Machine-learning estimates, not calculations

ML-predicted r2SCAN+rVV10 predicts that Co(0001) deposited on Si-terminated V₃Si(111) (remark: this method has passed no lab check, and failed one on pairs that react) has an interface separation energy of 4.3 J/m2.

ML-predicted r2SCAN+rVV10 predicts that Mg(0001) deposited on SrO(001) (remark: this method failed a lab check: a work of adhesion's change between two substrates) has an interface separation energy of 0.6 J/m2.

ML-predicted r2SCAN+rVV10 gives hexagonal MoTe₂(0001) grown on BaBiO₃(111) a work of separation per unit area of 0.3 J/m2.

ML-predicted r2SCAN+rVV10 predicts that Pnma IrSi(101) on Cmcm InBr(010) (remark: this method failed a lab check: work of separation) has a work of separation per unit area of 0.9 J/m2.

ML-predicted r2SCAN+rVV10 gives Y₂C₃(100) grown on SrSnO₃(010) (remark: this method failed a lab check: work of separation) a work of separation per unit area of 3.1 J/m2.

ML-predicted r2SCAN+rVV10 predicts that Co(0001) deposited on β-gallia-structured Ga₂O₃(010) (remark: this method failed a lab check: a work of adhesion's change between two substrates) has an interface separation energy of 2.1 J/m2.

ML-predicted r2SCAN+rVV10 gives Pmmn Cu3Al(100) on Fm-3m Ir(100) a work of separation per unit area of 4.9 J/m2.

ML-predicted r2SCAN+rVV10 gives Fm-3m ThSe(100) on I4/mmm Pt2Si(112) a work of separation per unit area of 2.5 J/m2.

ML-predicted r2SCAN+rVV10 predicts that FeRh(110) grown on BiI₃(011̄2) (remark: this method failed a lab check: work of separation) has a work of separation per unit area of 1.2 J/m2.

ML-predicted r2SCAN+rVV10 gives cubic C(100) grown on ZnO(101̄0) a work of separation per unit area of 2.7 J/m2.

ML-predicted r2SCAN+rVV10 gives Pt(100) grown on CuS₂(110) a work of separation per unit area of 2.6 J/m2.

ML-predicted r2SCAN+rVV10 predicts that NbC(100) grown on Si₃Ge(110) [diamond structure (100)] (remark: this method failed a lab check: work of separation) has a work of separation per unit area of 1.4 J/m2.